Estimates, from a fitted model

# ML-estimated fundamental gap [electronvolts]; ML-estimated incompressibility [GPa]; ML-estimated highest phonon frequency [cm⁻¹]
Sr2NiH5.2F0.8, 2.21 46 1635
Sr3CuPdO6, 1.49 120 602
RbH<sub>2</sub>Br<sub>3</sub>O<sub>9</sub>, 5.15 18 1409
CsTiWO<sub>6</sub>, 3.18 90 1005
Rb<sub>9</sub>Bi<sub>13</sub>Se<sub>24</sub>, 0.81 33 158
Se0.02Y0.98TaO4, 4.94 170 822
Cs<sub>8</sub>Sm<sub>3</sub>Sc<sub>3</sub>Sb<sub>4</sub>O<sub>19</sub>, 3.57 55 710
K0.03Na5.97Sn2Se7, 2.11 21 255
Ga<sub>2</sub>Cu<sub>2</sub>GeS<sub>6</sub>, 2.28 64 415
Na3MoBrO4, 4.46 33 892
PrGa<sub>2</sub>CuAsO<sub>4</sub>, 1.26 120 633
N<sub>2</sub>H<sub>8</sub>PdCl<sub>3.3</sub>Br<sub>0.7</sub>, 2.31 15 2672
Sr11Ge10Te31, 0.66 28 252
RbCu<sub>2</sub>BBr<sub>2</sub>O<sub>3</sub>, 2.87 26 1274
Sc2Ge2Te7, 0.41 29 293
Er<sub>5</sub>Ga<sub>3</sub>Cl<sub>12</sub>, 2.64 27 313
Ag<sub>3</sub>Ga<sub>3</sub>S<sub>8</sub>Ge, 2.60 50 424
Sr<sub>0.9</sub>Ca<sub>2.1</sub>Ga<sub>2</sub>Ge<sub>3</sub>O<sub>12</sub>, 4.89 120 865
CsV<sub>3</sub>Te<sub>2</sub>O<sub>12</sub>, 2.56 48 988
BaIn<sub>2</sub>SiSe<sub>6</sub>, 2.36 35 437
Ba<sub>0.25</sub>Pb<sub>0.75</sub>Au<sub>2</sub>O<sub>4</sub>, 1.70 110 638
Zn0.89Sc0.1P0.11S0.9, 2.66 73 414
La0.75Gd0.25GaO3, 4.92 160 704
Li<sub>2</sub>VTeO<sub>6</sub>, 3.15 54 937